Machine-learning estimates, not calculations

Calculations on a film of Imm2 Cu2SnTe3(010) on Pm-3m TiRu(110) with ML-estimated r²SCAN+rVV10 yield a W_sep of 2.2 J m⁻².
Calculations on a film of Fm-3m Al(111) on Pm-3m SrTl(111) with ML-estimated r²SCAN+rVV10 yield a W_sep of 1.37 J m⁻².
Calculations on a film of F-43m TmNiSb(110) on Fm-3m GeTe(100) with ML-estimated r²SCAN+rVV10 yield a W_sep of 1.41 J m⁻².
Calculations on R3m RbIO3(11-20) on F-43m GaN(110) with ML-estimated r²SCAN+rVV10 yield a W_sep of 1.03 J m⁻².
Calculations on a film of P4/mmm TiAl(101) on R32 Ni3S2(10-11) with ML-estimated r²SCAN+rVV10 yield a W_sep of 2.75 J m⁻².
With ML-estimated r²SCAN+rVV10, we obtain for a film of I4/mcm Cr5B3(112) on Pm-3m VTc(100) a W_sep of 5.7 J m⁻².
Calculations on a film of Fd-3m SrPd2(110) on F-43m ScNiBi(110) with ML-estimated r²SCAN+rVV10 (remark: this method failed a lab check: work of separation) yield a W_sep of 2.22 J m⁻².
Calculations on V(110) on NaTaO3(001) (orthorhombic perovskite structure) with ML-estimated r²SCAN+rVV10 (remark: this method failed a lab check: a work of adhesion's change between two substrates) yield a W_sep of 2.46 J m⁻².
Calculations on a film of Pm-3m MgPd(100) on R-3m MoB2(10-14) with ML-estimated r²SCAN+rVV10 yield a W_sep of 3.11 J m⁻².
Calculations on a film of Pa-3 FeS2(100) on Pna21 CdP2(110) with ML-estimated r²SCAN+rVV10 yield a W_sep of 0.71 J m⁻².
With ML-estimated r²SCAN+rVV10, we obtain for rock salt-type VC(001) with a Ca(001) overlayer (remark: this method has passed no lab check, and failed one on pairs that react) a W_sep of 1.83 J m⁻².
With ML-estimated r²SCAN+rVV10, we obtain for a film of P31c Si3N4(10-10) on Pnma GdScO3(100) a W_sep of 3.26 J m⁻².
With ML-estimated r²SCAN+rVV10, we obtain for P63/mmc Zr(0001) on R-3c ZnCO3(10-14) (remark: this method failed a lab check: work of separation) a W_sep of 1.81 J m⁻².
Calculations on a film of Fm-3m NdS(100) on P-6m2 MoP(10-11) with ML-estimated r²SCAN+rVV10 yield a W_sep of 2.2 J m⁻².
With ML-estimated r²SCAN+rVV10, we obtain for a film of Pm-3m PrMg(111) on Fddd TiSi2(001) a W_sep of 2.35 J m⁻².
With ML-estimated r²SCAN+rVV10, we obtain for a film of Pm-3m SrMg(111) on Fd-3m NdMg2(111) a W_sep of 1.65 J m⁻².
Calculations on a film of R-3 ScCl3(0001) on P63/mmc MoTe2(0001) with ML-estimated r²SCAN+rVV10 yield a W_sep of 0.25 J m⁻².
Calculations on α-MoB-type WB(112) with a Mg(0001) overlayer with ML-estimated r²SCAN+rVV10 (remark: this method has passed no lab check, and failed one on pairs that react) yield a W_sep of 2.37 J m⁻².
With ML-estimated r²SCAN+rVV10, we obtain for a film of P-43m Cu3NbSe4(100) on I41/amd TiO2(112) a W_sep of 0.5 J m⁻².
With ML-estimated r²SCAN+rVV10, we obtain for Fm-3m LaSb(100) on Fm-3m Ca(111) a W_sep of 1.19 J m⁻².
With ML-estimated r²SCAN+rVV10, we obtain for Fd-3m MgCu2(110) on P-3m1 CaZn2As2(10-11) (remark: this method failed a lab check: work of separation) a W_sep of 1.58 J m⁻².
Calculations on a film of Fm-3m Pd(110) on I-42d CdSiAs2(110) with ML-estimated r²SCAN+rVV10 (remark: this method failed a lab check: work of separation) yield a W_sep of 2.79 J m⁻².
Calculations on Immm Ti3B4(001) on Pnnm FeAs2(001) with ML-estimated r²SCAN+rVV10 (remark: this method failed a lab check: work of separation) yield a W_sep of 3.06 J m⁻².
Calculations on a film of P4/mmm BaNb7O9(001) on Pm-3m YPd3(100) with ML-estimated r²SCAN+rVV10 yield a W_sep of 2.29 J m⁻².